formula; space group; system; method; remark; result
AgAl2SbSe2; I-4m2; P on Sb's site, in the growth that favours it most; ML-r2SCAN+rVV10 with HSE06 band edges; further charges may be stable; defect formation energy at mid-gap 0.2 eV
TaNbIrPt; Pmmm; -; ML-r2SCAN; -; shear modulus G 126 GPa
ordered Ba3Al1.5In0.5ZnPd3; Fmmm; -; ML-r2SCAN; -; plasma energy 2.7 eV
Na2YNpO6; Cm; -; ML-r2SCAN; without LO-TO splitting; highest optical phonon frequency at Γ 760 cm⁻¹
WNi4 on α-Ga2O3(11-20); -; -; ML-r2SCAN with HSE06 band edges; this method failed a lab check; Schottky barrier to the conduction band 0.8 eV
La4As3Pt21Rh3Au2; Fmm2; -; ML-r2SCAN; -; plasma energy 2.7 eV
titanium disulfide (TiS2); R-3m; (0001)-oriented surface; ML-r2SCAN+D4; -; surface energy γ 0.1 J/m²
InGaAs (In content 75%)–AlAsSb (Sb content 25%) heterointerface, strained to InP (001); -; -; ML-HSE06 + SOC; this method failed a lab check; conduction-band edge of AlAs0.75Sb0.25 above that of In0.75Ga0.25As 0.8 eV
AlP(111)B/Ag2ZnSiS4(010) interface; -; -; ML-r2SCAN+rVV10 with HSE06 band edges; -; valence-band edge of AlP above that of Ag2ZnSiS4 0.5 eV
YBe7(O2)8; R-3; -; ML-r2SCANh; -; E_form -1.9 eV atom⁻¹
Ta6W5Co; C2/m; -; ML-r2SCAN; -; electron-phonon resistivity at 300 K 17 μΩ cm
strontium sulfide (SrS); Fm-3m; substitutional P on the S site; ML-r2SCAN+rVV10 with HSE06 band edges; further charges may be stable; (0/−1) charge transition level above the VBM 1.6 eV
melt-quenched amorphous (SiO2)0.75(B2O3)0.15(P2O5)0.1; -; -; ML-r2SCAN; a learned potential made the glass; static relative permittivity ε_r 3.8
La2BrF (10-17) surface; R-3m; -; an ML model of the study of adsorption in HSE06+D4 (starting from r2SCAN+rVV10's structures); -; HSE06-D4 E_ad of O -2.7 eV
K2Mo2O7; P21/c; (001) surface; ML-r2SCAN; -; VBM depth below vacuum 6.8 eV
Y3Te4; C2/m; -; ML-r2SCAN+rVV10; -; E_form -1.7 eV atom⁻¹